Estimates only: a machine-learned model predicted what each named method would give, and no value below is a calculation or measurement. Some random noise has been added.

Density functional theory with ML-predicted HSE06 puts the binding energy (positive if they attract) (between neutral defects) for substitutional Bi on the Si site complexed with a vanadium interstitial defect in zinc blende Si$_{0.5}$Ge$_{0.5}$ (No. 216, ordered alloy structure) at 0.37 eV.
Next is the vacancy-centred S2C2V cluster in diamond cubic Si (Fd-3m) (remark: all defects neutral), where ML-predicted HSE06 puts the overall binding energy at about 7.1 eV.
The value we adopt for the ML-predicted HSE06 interstitial binding energy (relative to the existing neutral cluster and a distant neutral interstitial, positive if bound) of an interstitial Cl atom bound to the PV complex in diamond-cubic Ge is 2.7 eV.
For a system consisting of a pair made of a substitutional Nb impurity at the Ge site and a substitutional Ca impurity at the Ge site in zincblende SiGe (ordered alloy), the ML-predicted HSE06 binding energy (positive if they attract) (between neutral defects) is about 1.4 eV.
For the association energy (energy cost of separating the pair) for neutral defects for V_Ge–Mg_Si in zinc-blende SiGe (F-43m, ordered alloy structure), the ML-predicted HSE06 value is 2.17 eV.
Entry for interstitial Co next to a vanadium atom occupying a Ge lattice site in zinc-blende SiGe (ordered arrangement of the alloy atoms): ML-predicted HSE06 binding energy (positive if they attract) (between neutral defects) = 1.50 eV.
In the ML-predicted HSE06 description of the gold–boron complex (Au_i–B_Si) in zinc-blende Si0.5Ge0.5 (an ordered alloy), the binding energy (positive if they attract) (between neutral defects) is 0.7 eV.
This section concerns Ni on the Ge site next to P on the Ge site in zinc blende SiGe (F-43m, ordered arrangement of the alloy atoms), whose complex binding energy (neutral defects, energy cost of separating the pair) in ML-predicted HSE06 is 1.3 eV.
